At the ML-vdW-DF3-opt2 level, Se₃S₄ in #166 shows a ΔE_f of 0.2 eV/atom.
At the ML-r2SCAN level, quaternary Heusler VCoRuSi shows a ΔE_f of -0.5 eV/atom.
According to ML-r2SCAN, the calcium hafnium molybdenum nitride Ca₂Hf₄Mo₄₀N₂₁ in #139 has a ΔE_f of -0.6 eV/atom.
At the ML-r2SCAN+rVV10 level, MgSe (magnesium selenide) in #66 shows a ΔE_f of -1.4 eV/atom.
At the ML-r2SCAN+rVV10 level, Mo₂CBr in #166 shows a ΔE_f of -0.2 eV/atom.
At the ML-r2SCAN+U level, CdB₂Te₂O₁₀ in #2 shows a ΔE_f of -1.6 eV/atom.
At the ML-r2SCAN level, Sr₃Ca₈TlV₇F₅₇ in #164 shows a ΔE_f of -3.5 eV/atom.
At the ML-r2SCAN+rVV10 level, Cs₂La₂Te₃S in #10 shows a ΔE_f of -1.9 eV/atom.
At the ML-r2SCAN level, Sr₃SiC₂O₄ in #62 shows a ΔE_f of -2.3 eV/atom.
According to ML-r2SCAN, LiZr₂Co₄Pd₂In₃ in #71 has a ΔE_f of -0.3 eV/atom.
At the ML-r2SCAN+rVV10 level, Y₅Ag₈P₁₀Au₁₂F₅ in #65 shows a ΔE_f of -1.0 eV/atom.
At the ML-r2SCAN level, the Ca-Sc-Pt compound CaScPt₂ in #225 shows a ΔE_f of -1.1 eV/atom.